Estimates, from a fitted model

Table. ML-estimated mean atomic volume [Å³/atom].
cubic O₁₅Rh₁₆Ru (Pm3̄m, no. 221): 10.97
S₆TaTl₂V₂: 20.9
CuK₄S₆Se: 26.9
cubic Bi₅O₁₂Sm₃ (I4̄3m, no. 217): 16.44
Cl₂Cu₂O₆Sr₂W: 15.96
Li2Sr2NiIr6: 17.09
AsBa₈CrMnO₈: 21.8
BeF₁₁RbSn₂: 15.05
monoclinic Na₂NiO₄Si (P2₁/c, no. 14): 12.16
Bi3Ti2ClO8: 14.46
AsCEuH₅O₇: 10.80
Ba₂NiO₆Sb: 13.55
NaP2Fe3O10: 11.54
Al₃CaTe₂: 26.6
Nb₄O₁₉Pd₄Y₂: 11.78
Ag₂B₂BeO₅: 11.07
CaMnO₇Ti₂: 10.78
Ca₃MoN₄: 16.10
C₃N₁₃P₆: 13.13
BiEuO₃: 15.19
Co₃HfSi₂: 12.52
Br₄FeNaO₁₂S₄: 17.55
FeGaMgO₄: 10.46
O₈PrRbS₂: 13.93